{"compound": "a-Co0.65N0.23B0.08Si0.04", "method": "ML-DFT (r2SCAN)", "remark": "a learned potential made the glass", "mass density [g/cm³]": 7.43}
{"compound": "a-La0.54Si0.32Ca0.14Ox", "method": "ML-r2SCAN+rVV10", "remark": "a learned potential made the glass", "mass density [g/cm³]": 4.93}